Approximate values: calculated results with some random noise added.

If you need the ΔE_seg (bulk Ge → interface) for Cl as an interstitial at the interface of Si0.5Ge0.5 on Ge(001) (1.55×10¹⁴ per cm²) (remark: the alloy is an ordered stand-in), approximate HSE06 gives -0.2 eV.
The approximate HSE06 data give the ΔE_seg (bulk Ge → interface) for the Ge/Si0.25Ge0.75(001) heterojunction with an interfacial Ge or Si atom replaced by P (incorporated dose: 1.59x10^14 at/cm2) (remark: the alloy is an ordered stand-in) as about -0.13 eV.
For the ΔE_seg (bulk Ge → interface) for interstitial Cl at the Si0.5Ge0.5/Ge(001) interface (incorporated dose: 1.55x10^14 at/cm2) (remark: the alloy is an ordered stand-in), the approximate r2SCAN value is -0.14 eV.
The approximate r2SCAN number for the dopant energy at the interface relative to that in bulk Al0.25Ga0.75As of Sb substituting for As at the Al0.25Ga0.75As/GaAs(001) heterointerface (incorporated dose: 0.78x10^14 at/cm2) is -0.12 eV.
Question: For Mg in place of Al or Ga at the interface of AlAs on GaAs(001) (0.78×10¹⁴ per cm²), what is the dopant energy at the interface relative to that in bulk AlAs in approximate r2SCAN? Answer: about -0.12 eV.
Property: ΔE_seg (bulk Si → interface); system: P substituting for Ge or Si at the Ge/Si(110) heterointerface (incorporated dose: 1.59x10^14 at/cm2); approximate HSE06 value: about 0.0 eV.
The approximate r2SCAN data give the dopant energy at the interface relative to that in bulk Si0.5Ge0.5 for substitutional Pb on Ge or Si sites at the Si0.5Ge0.5/Ge(001) interface (incorporated dose: 1.55x10^14 at/cm2) (remark: the alloy is an ordered stand-in) as about 0.0 eV.
For In substituting for Ge or Si at the Ge/Si(001) heterointerface (incorporated dose: 1.69x10^14 at/cm2), we find the approximate r2SCAN ΔE_seg (bulk Si → interface) to be -0.53 eV.
Approximate r2SCAN dopant energy at the interface relative to that in bulk GaAs for P in place of As at the interface of Al0.25Ga0.75As on GaAs(001) (0.78×10¹⁴ per cm²): -0.10 eV.
If you need the dopant energy at the interface relative to that in bulk In0.5Ga0.5P for N substituting for P at the In0.5Al0.5P/In0.5Ga0.5P(001) heterointerface (incorporated dose: 1.55x10^14 at/cm2), approximate r2SCAN gives about -0.60 eV.
The approximate r2SCAN functional places the dopant energy at the interface relative to that in bulk Al0.5Ga0.5As for Sn substituting for Al or Ga at the Al0.5Ga0.5As/GaAs(001) interface (incorporated dose: 0.78x10^14 at/cm2) at about 0.07 eV.
The approximate r2SCAN functional places the ΔE_seg (bulk Ge → interface) for Be in place of Ge or Si at the interface of Ge on Si(001) (1.69×10¹⁴ per cm²) at 0.23 eV.
For Sn substituting for Ge or Si at the Si0.5Ge0.5/Si(111) heterointerface (incorporated dose: 1.95x10^14 at/cm2) (remark: the alloy is an ordered stand-in), the ΔE_seg (bulk Si → interface) at the approximate HSE06 level of theory is about -0.04 eV.
For Se substituting for Ge or Si at the Si0.5Ge0.5/Si(110) heterointerface (incorporated dose: 1.19x10^14 at/cm2) (remark: the alloy is an ordered stand-in), the approximate r2SCAN dopant energy at the interface relative to that in bulk Si0.5Ge0.5 is -0.02 eV.
The approximate r2SCAN prediction for the dopant energy at the interface relative to that in bulk In0.5Al0.5P of Bi substituting for P at the In0.5Al0.5P/In0.5Ga0.5P(001) heterointerface (incorporated dose: 1.55x10^14 at/cm2) is -0.2 eV.
The approximate r2SCAN result for the ΔE_seg (bulk Si → interface) of C substituting for Ge or Si at the Ge/Si(001) heterointerface (incorporated dose: 0.84x10^14 at/cm2) is about -0.05 eV.
[approximate r2SCAN] The dopant energy at the interface relative to that in bulk GaN for Se substituting for N at the Al0.25Ga0.75N/GaN(0001) heterointerface (incorporated dose: 2.85x10^14 at/cm2) is -0.05 eV.
Checked the approximate r2SCAN ΔE_seg (bulk Si → interface) for Al in place of Ge or Si at the interface of Ge on Si(110) (1.59×10¹⁴ per cm²) and got -0.62 eV.
